Machine-learning estimates, not calculations

Within estimated r2SCAN+rVV10, Bi (0001) on a TlInSe2 (100) substrate (remark: this method failed a lab check: work of separation) is found to have an interfacial work of separation of 0.29 J m-2.
I4/mmm Gd2BiO2(001) on C2/m TiO(20-1) was studied in estimated r2SCAN+rVV10, where its interfacial work of separation equals 2.46 J m-2.
I41/amd Zr9S2(001) on I4/mmm WSi2(001) was studied in estimated r2SCAN+rVV10, where its interfacial work of separation equals 4.21 J m-2.
P-421m AgYTe2(001) on P21/c TaON(100) was studied in estimated r2SCAN+rVV10, where its interfacial work of separation equals 1.09 J m-2.
ZrMo2 (111) on a Mo2GaC (0001) substrate was studied in estimated r2SCAN+rVV10, where its interfacial work of separation equals 6.33 J m-2.
CuSe2 (010) on a LaP (100) substrate was studied in estimated r2SCAN+rVV10 (remark: this method failed a lab check: work of separation), where its interfacial work of separation equals 0.81 J m-2.
Within estimated r2SCAN+rVV10, Im-3m Mo(110) on Pm-3m CoAl(111) is found to have an interfacial work of separation of 4.97 J m-2.
BaAg5 (11-21) on a NbAs (001) substrate was studied in estimated r2SCAN+rVV10, where its interfacial work of separation equals 2.35 J m-2.
Within estimated r2SCAN+rVV10, Fm-3m ZrC(100) on P42/ncm AuBr(001) (remark: this method failed a lab check: work of separation) is found to have an interfacial work of separation of 0.49 J m-2.
Within estimated r2SCAN+rVV10, Mo3Ge (110) on a CaAg (001) substrate is found to have an interfacial work of separation of 2.34 J m-2.
Within estimated r2SCAN+rVV10, cubic ZrO2 (110) on a ScPtSb (110) substrate is found to have an interfacial work of separation of 1.66 J m-2.
Within estimated r2SCAN+rVV10, Aea2 Si2CN4(100) on P213 RuGe(110) is found to have an interfacial work of separation of 1.25 J m-2.